Task: estimate the ML-r²SCAN+rVV10 result for the (011) surface of RbGe3As3 (Pnma) (from the bulk band edges).
Answer: ionization potential 3.81 eV

Task: estimate the ML-DFT-HSE06 result for the monoclinic UCr₂Tl₂Se₆(001) surface (C2/m) (from the bulk band edges).
Answer: ionization potential 4.03 eV

Task: estimate the ML-DFT-HSE06 result for the (111) surface plane of orthorhombic K₂SO₄ (dipotassium sulfate) (Fddd) (from the bulk band edges).
Answer: ionization potential 5.94 eV

Q: What does ML-r²SCAN+rVV10 give for the monoclinic GdK₃As₂S₈(010) surface (C2/c) (from the bulk band edges)?
A: The ionization potential is 4.77 eV.

Q: What does ML-DFT-HSE06 give for the orthorhombic AlZnPS(110) surface (Pna2₁) (from the bulk band edges)?
A: The ionization potential is 6.37 eV.

Q: What does ML-r²SCAN+U give for the monoclinic MoCuBa₂O₆(10-1) surface (P2₁) (from the bulk band edges)?
A: The ionization potential is 5.36 eV.

Task: estimate the ML-r²SCAN+rVV10 result for the (0001) surface plane of hexagonal AcF₃ (actinium(III) fluoride) (P6₃/m) (from the bulk band edges).
Answer: ionization potential 9.02 eV

Task: estimate the ML-DFT-r2SCAN result for the triclinic Zr₃HfO₈(112) surface (P-1) (from the bulk band edges).
Answer: ionization potential 7.14 eV

Task: estimate the ML-DFT-HSE06 result for the orthorhombic Be₂MgS₃(100) surface (Cmc2₁) (from the bulk band edges).
Answer: ionization potential 7.19 eV

Q: What does ML-DFT-r2SCAN give for the (100) surface of AcCoC2 (P41) (from the bulk band edges)?
A: The ionization potential is 2.68 eV.

Q: What does ML-r²SCAN+rVV10 give for the monoclinic Ca₂SrBaTe₄(001) surface (P2/m) (from the bulk band edges)?
A: The ionization potential is 3.42 eV.

Q: What does ML-DFT-HSE06 give for the (001) surface of Sc2Ti4O11 (C2/c) (from the bulk band edges)?
A: The ionization potential is 7.87 eV.